MgAu on GaP(110) was studied in ML-r2SCAN with HSE06 band edges (remark: this method failed a lab check), where its electron barrier equals 1.37 eV.